# Estimates from a network trained on simulations for possibly hypothetical materials

Crystal; Space group; Case; Method; Remark; Result
Sr(111)/Co2Si-structured Ni2Si(101) interface; -; -; ML-r2SCAN+rVV10; this method failed a lab check; work of separation 2.3 J/m²
In0.875Ga0.125As/In0.5625Al0.4375As on GaSb(110); -; -; ML-HSE06 + spin-orbit coupling; this method failed a lab check; barrier height for electrons going from In0.875Ga0.125As to In0.5625Al0.4375As 0.4 eV
ordered Ba0.75Sr0.25O; R3m, No. 160; H at an interstitial site; ML-HSE06; further charges may be stable; (+1/0) level relative to the valence band maximum 2.9 eV
Rb4Ra4BiV3O16; P-1, No. 2; -; ML-r²SCAN; -; bulk modulus B 45 GPa
a-Zn37.5Al12.5O37.5N12.5; -; -; ML-r²SCAN; a learned potential made the glass; static dielectric constant ε_0 12
body-centered cubic Re; -; dilute-limit Ru incorporation; ML-r²SCAN; -; enthalpy of dissolution of the solute from its elemental form -0.1 eV
Zr3Ga2 contact to AlGaN2(000-1); -; -; ML-r²SCAN; -; interface energy E_int -0.3 J/m²
Mg(10-11) [P63/mmc]/ThSiO4(110) [I41/amd] stack; -; -; ML-r2SCAN+rVV10 with HSE06 band edges; this method failed a lab check; n-type Schottky barrier 1.5 eV
film of HfTa on HfO2; -; -; ML-r²SCAN; a learned potential made the glass; unrelaxed interfacial separation energy per unit area 3.7 J/m²
CuS2Br; Pcca, No. 54; -; ML-optB86b-vdW; -; formation energy from the elements -0.2 eV/atom
Cmcm ScSi(111) on P-4m2 InGaSb2(112) [zincblende (110)]; -; -; ML-r2SCAN+rVV10 with HSE06 band edges; this method failed a lab check; n-type Schottky barrier 0.0 eV
TmAu; Cmcm, No. 63; -; ML-HSE06; 4f levels left out; predicted band gap E_g 0.0 eV
La2Co2O3Se2; I4/mmm; (116) surface; ML-r²SCAN; -; E_vac − E_VBM 4.1 eV
a-GaGeS (atomic ratio Ga:Ge:S = 27:19:54); -; -; ML-r2SCAN+rVV10; a learned potential made the glass; E_form -0.5 eV/atom
NaCaCl3; R-3, No. 148; -; ML-r2SCAN+U and HSE06; -; static dielectric constant κ 5.9
Sn3WO6; R-3m, No. 166; neutral O vacancy, at the O-rich extreme; ML-r2SCAN+U; -; ΔE_f 4.2 eV
NiSb on diamond(110); -; -; ML-r2SCAN with HSE06 band edges; this method failed a lab check; n-type Schottky barrier 4.2 eV
La3YO6; R-3, No. 148; (13-41) surface, from the bulk band edges; ML-HSE06; -; E_vac − E_VBM 5.3 eV
RaIr4S8; C2/m, No. 12; (10-1) surface, from the bulk band edges; ML-r2SCAN+rVV10; -; E_vac − E_VBM 4.9 eV
amorphous Zr0.7Ta0.3O2.15 on GaN; -; -; ML-r2SCAN with hybrid band edges; "a learned potential made the glass; this method failed a lab check"; barrier height for electrons going from GaN to Zr0.7Ta0.3O2.15 1.3 eV
a-GaSiTeS (atomic ratio Ga:Si:Te:S = 31:12:19:38); -; -; ML-r2SCAN+rVV10; a learned potential made the glass; mass per unit volume 3.8 g/cm³
a-Sn17.4In10.7Si4.6Y2.8O64.4; -; -; ML-r2SCAN+rVV10; a learned potential made the glass; mass per unit volume 6.1 g/cm³
Al; -; dilute-limit Ti incorporation; ML-r²SCAN; -; enthalpy of dissolution of the solute from its elemental form -1.2 eV
BaMg2P2(0001) [P-3m1]/La2Zr2O7(110) [Fd-3m] stack; -; -; ML-r2SCAN+rVV10 with HSE06 band edges; -; barrier height for holes going from BaMg2P2 to La2Zr2O7 3.2 eV